Machine-learning estimates, not calculations

Formula & Theory & Remark & Work of separation [J m⁻²] \\
\hline
Fm-3m Co(100) on I41md NbP(103) & ML-r2SCAN+rVV10 & - & 3.7 \\
I4$_{1}$/amd Sn(110) on a Pn$\bar{3}$m SiC$_{2}$N$_{4}$(111) substrate & ML-r2SCAN+rVV10 & this method failed a lab check: work of separation & 0.7 \\